* SiLaTiOxNy glass (Si:La:Ti = 78:20:2, O:N = 67:33): ML-r²SCAN (remark: a learned potential made the glass) estimated electronic gap counting tail states 2.86 eV
* AgTi15N8 (space group Imm2): ML-r²SCAN modulus of rigidity 95 GPa
* InGaP2/amorphous Si0.7Ti0.3O2 interface: ML-r2SCAN with hybrid band edges (remark: a learned potential made the glass; this method failed a lab check) electron barrier height 1.98 eV
* strontium palladium oxide (Sr6Pd2O) (space group P21/c, #14): ML-r²SCAN estimated VBM–CBM gap 0.00 eV
* junction between β-Al1.5In0.5O3 and β-Al0.25In0.25Ga1.5O3 on a (001) β-Ga2O3 substrate: an ML model of a dielectric-dependent hybrid with spin–orbit coupling (remark: this method failed a lab check) conduction band discontinuity ΔE_c (positive if higher in β-Al0.25In0.25Ga1.5O3) -0.77 eV
* Co4Zr intermetallic (space group I4/m, #87): ML-r²SCAN (remark: without LO-TO splitting) ω_max(Γ) 279 1/cm
* MgNb2S4 (space group Pnnm): ML-r²SCAN (remark: without LO-TO splitting) ω_max(Γ) 441 1/cm
* C12H19O4P (space group P21, #4): ML-r2SCAN+rVV10 estimated VBM–CBM gap 4.58 eV
* Ge0.2Sb0.07Se0.73 glass: ML-r²SCAN (remark: a learned potential made the glass) ε(0) 9.7
* strontium silver oxide (SrAg2O2) (space group P-3m1, #164), (01-11) surface: ML-r²SCAN valence band maximum below the vacuum level 4.23 eV
* lithium magnesium chloride (Li6MgCl8) (space group P-42m, #111): ML-r²SCAN m_h* 3.5 m_0
* silver gallium aluminum telluride (Ag2GaAlTe4) (space group I-4, #82), Br_Te, in the growth that favours it most: ML-r2SCAN+rVV10 with HSE06 band edges (remark: further charges may be stable) defect formation energy E^f for a mid-gap Fermi level 1.28 eV
* NiGa6 intermetallic (space group Ccce, #68), (010) surface: ML-GGA-PBEsol vacuum work function 4.49 eV
* Ag3BrCl3 (space group P21/m, #11): ML-HSE estimated VBM–CBM gap 0.00 eV
* MoS2 monolayer contacted by ZrTe2: ML-r2SCAN+rVV10 unrelaxed W_sep 0.26 J/m²
* WSSe monolayer (Se side down) contacted by Ti2CCl2: ML-r2SCAN+rVV10 with HSE06 band edges (remark: this method failed a lab check) n-type Schottky barrier height 1.45 eV
* ThZnGa4 (space group Cmcm): ML-r²SCAN bulk modulus 84 GPa
* TlBa2Cu2AcO7 (space group Pmm2): ML-r²SCAN estimated VBM–CBM gap 0.28 eV
* aluminum tin selenide (Al4SnSe7) (space group Pc, #7), In_Sn, in the growth that favours it most: ML-r2SCAN+rVV10 with HSE06 band edges (remark: further charges may be stable) defect formation energy E^f for a mid-gap Fermi level 0.40 eV
* TiMnC (space group P-62m), C and Ti on each other's sites, charge: 0: ML-r²SCAN energy cost of swapping two nearby atoms 8.99 eV
* cesium iridium sulfide (CsIr5S8) (space group C2/m, #12): ML-r²SCAN bulk modulus 93 GPa
* YSi2 (001) [I41/amd]/InN (0001)A [P63mc] stack: ML-r2SCAN+rVV10 with HSE06 band edges (remark: this method failed a lab check) n-type Schottky barrier height -0.68 eV
* ilmenite-type calcium stannate: ML-r2SCAN+rVV10 m_h* 4.8 m_0
* MoSi2N4 monolayer contacted by ZrC (100): ML-r2SCAN+rVV10 unrelaxed W_sep 0.39 J/m²